- SrTh2H6 in P4/nmm: ML-r²SCAN electrical resistivity at 300 K 34.9 uOhm cm
- FeAl7 in Fm-3m: ML-r²SCAN electrical resistivity at 300 K 12.7 uOhm cm
- Fe4SiN3 in P3m1: ML-r²SCAN electrical resistivity at 300 K 92 uOhm cm
- tetragonal SrSc<sub>4</sub>N<sub>5</sub> in I4/m, no. 87: ML-PBEsol electrical resistivity at 300 K 40.3 uOhm cm
- trigonal Y<sub>5</sub>C in P-3m1, no. 164: ML-r²SCAN electrical resistivity at 300 K 111 uOhm cm
- orthorhombic CaNi<sub>2</sub>AlB<sub>2</sub> in Cmmm, no. 65: ML-r²SCAN electrical resistivity at 300 K 19.4 uOhm cm
- tetragonal Hf<sub>3</sub>Al<sub>6</sub>B<sub>2</sub>C<sub>2</sub> in P4/mmm, no. 123: ML-r²SCAN electrical resistivity at 300 K 25.6 uOhm cm
- tetragonal YCu<sub>2</sub>B<sub>2</sub> in I4/mmm, no. 139: ML-r²SCAN electrical resistivity at 300 K 11.9 uOhm cm
- rhombohedral Sc<sub>4</sub>Cu<sub>3</sub>Ga in R-3m, no. 166: ML-r²SCAN electrical resistivity at 300 K 33.8 uOhm cm
- cubic HoRh<sub>2</sub> in Fd-3m, no. 227: ML-r²SCAN electrical resistivity at 300 K 27.7 uOhm cm
- tetragonal ZrPd<sub>2</sub>Ge<sub>2</sub> in I4/mmm, no. 139: ML-r²SCAN electrical resistivity at 300 K 22.8 uOhm cm
- tetragonal Pd<sub>5</sub>TlMn in P4/mmm, no. 123: ML-r²SCAN electrical resistivity at 300 K 12.1 uOhm cm